Estimates, from a fitted model

The room-temperature ML-estimated thermal conductivity for the ytterbium beryllium phosphide YbBe2P2 is approximately 7.2 W m⁻¹ K⁻¹. Nd4Ti2Zn2FeS13 displays an ML-estimated static dielectric constant of 24.7.